Estimated by a model fitted to DFT

{"compound": "Ge-I", "system": "Ge vacancy beside a Bi atom occupying a Ge site", "method": "estimated HSE06", "binding energy (positive if they attract) (Bi_Ge(+1) + v_Ge(-2) → Bi_Ge–v_Ge(-1)) [eV]": 1.48}
{"compound": "Y2O3", "system": "+2 state of Sr(i), bixbyite", "method": "ML-predicted HSE06", "hopping barrier for long-range diffusion [eV]": 1.77}
{"compound": "monoclinic HfO2", "system": "substitutional Cd on the Hf sublattice beside substitutional Cd on the Hf sublattice", "method": "ML-HSE06", "remark": "shallow levels aren't counted", "transition level above valence band (0/-1) [eV]": 0.98}
{"compound": "W", "system": "vacancy-assisted Y on W sites (with V_W), bcc", "method": "surrogate r2SCAN", "rate-limiting migration barrier [eV]": 2.04}
{"compound": "4H-SiC", "system": "Cl_C-F_C complex", "method": "ML-estimated HSE06", "binding energy (attraction positive) for Cl_C(0) + F_C(+1) → Cl_C–F_C(+1) [eV]": 1.51}
{"compound": "wurtzite GaN", "system": "first-neighbour pair formed by one Mn atom in an interstitial position and a single C interstitial", "method": "estimated HSE06", "remark": "shallow levels aren't counted", "E(+1/0) − E_VBM [eV]": 2.56}
{"compound": "wurtzite AlN", "space_group": "P63mc", "system": "P_Al-Zr_Al pair", "method": "surrogate HSE06", "binding energy of the +1 complex [eV]": 0.91}
{"compound": "HfZrO4", "space_group": "Pc", "system": "W_Zr substitution beside Ti at a Hf site, an ordered alloy", "method": "surrogate HSE06", "neutral binding energy [eV]": 0.19}
{"compound": "zircon-type HfSiO4", "system": "Ge replacing a Si atom next to a Hf_i interstitial", "method": "estimated HSE06", "binding energy, neutral complex from neutral partners [eV]": 2.69}
{"compound": "bixbyite In2O3", "system": "complex of the Fe-on-In substitution and Sn on the In sublattice at nearest-neighbour separation", "method": "ML-estimated HSE06", "neutral complex dissociation energy [eV]": 0.51}
{"compound": "zincite (ZnO)", "system": "Ca on Zn's site next to Fe on Zn's site", "method": "ML-estimated HSE06", "remark": "shallow levels aren't counted", "+2/+1 transition level relative to the CBM (downward) [eV]": 2.44}
{"compound": "Cu2O", "space_group": "Pn-3m", "system": "Au on interstitial sites in charge state +1, cuprite", "method": "ML-estimated r2SCAN", "activation energy for migration [eV]": 0.5}